Estimates, from a fitted model

# ML-estimated volume modulus [GPa]; ML-estimated melting temperature [kelvin]; ML-estimated Vickers hardness H_V [gigapascals]
hexagonal intermetallic SrIn2Al9 (P6/mmm) 62, 980, 3.43
zinc nitride Zn4N3 146, 1400, 6.0
beryllium tin arsenide BeSnAs2 70, 1200, 6.0
MgBrF 39.6, 1100, 1.64
Mo3Sb5.09Te1.91 108, 1500, 4.66
NiSe3Tb 79, 1400, 2.93
intermetallic Sn7Mo3 108, 1400, 3.62
neodymium holmium telluride NdHo2Te5 54, 1700, 1.99